Estimated by a model fitted to DFT

{"compound": "monoclinic HfO2", "system": "interstitial Cu next to interstitial N", "method": "estimated HSE06", "remark": "shallow levels aren't counted", "transition level for +5/+4 relative to the VBM [eV]": 0.53}
{"compound": "monoclinic zirconia", "system": "vanadium interstitial defect adjacent to Zr-site Ti", "method": "estimated HSE06", "remark": "shallow levels aren't counted", "transition level above valence band (-1/-2) [eV]": 5}
{"compound": "α-Al2O3", "system": "N on the O sublattice immediately neighbouring Sr substituting for Al", "method": "ML-estimated HSE06", "binding energy of the +4 complex [eV]": 2.55}
{"compound": "4H-SiC", "space_group": "P63mc", "system": "F interstitial in the first coordination shell of an extra Li atom between lattice sites", "method": "ML-predicted HSE06", "remark": "shallow levels aren't counted", "E_C − ε(+2/0) [eV]": 2.58}